Estimated by a model fitted to DFT

ML-predicted r²SCAN+rVV10 predicts that the cubic ScPt3(110)/1:2 ordered perovskite Ba3MgNb2O9(11-20) interface (remark: this method failed a lab check: work of separation) has a W_sep of 1.67 J m⁻².
ML-predicted r²SCAN+rVV10 gives the orthorhombic Ca2Si(100)/rhombohedral B(10-11) interface a W_sep of 2.7 J m⁻².
ML-predicted r²SCAN+rVV10 predicts that Re(0001) on YTaO4(010) (M′-fergusonite structure) (remark: this method failed a lab check: a work of adhesion's change between two substrates) has a W_sep of 0.83 J m⁻².
ML-predicted r²SCAN+rVV10 predicts that the hexagonal Ti(10-10)/tetragonal Sn(101) interface has a W_sep of 3.23 J m⁻².
ML-predicted r²SCAN+rVV10 gives Pm-3m Ni3Si(110) on Pnma BaBr2(001) (remark: this method failed a lab check: work of separation) a W_sep of 0.95 J m⁻².
ML-predicted r²SCAN+rVV10 predicts that Fm-3m DyH2(111) on R-3m Sb2Te3(0001) (remark: this method failed a lab check: work of separation) has a W_sep of 0.87 J m⁻².
ML-predicted r²SCAN+rVV10 gives the tetragonal CuAl2(101)/413 MAX phase AlTi4N3(0001) interface a W_sep of 3.92 J m⁻².
ML-predicted r²SCAN+rVV10 gives the C15 LuIr2(111)/cubic LuS(100) interface a W_sep of 2.99 J m⁻².